Values estimated by a neural network for possibly hypothetical materials:

| crystal | space group | theory | hole effective mass m_p* [m₀] |
|---|---|---|---|
| orthorhombic AlK₂LiSb₂ | Cmce | ML-r2SCAN+rVV10 | 0.80 |
| BaAlInO4 | Cmcm | ML-r2SCAN+U | 2.09 |
| monoclinic CeNa₃Sb₂Te₆ | C2/m | ML-r2SCAN+rVV10 | 7.7 |
| monoclinic HgSe₃Zn₂ | Cc | ML-r2SCAN+rVV10 | 0.64 |
| Cu2ZrO5 | Fdd2 | ML-r2SCAN | 4.5 |
| LiUBr6 | C2 | ML-r2SCAN+rVV10 | 8.1 |
| orthorhombic S₃SrTe | P2₁2₁2₁ | ML-r2SCAN+rVV10 | 0.86 |
| monoclinic F₅Ga₆O₇ | C2 | ML-r2SCAN+U | 5.0 |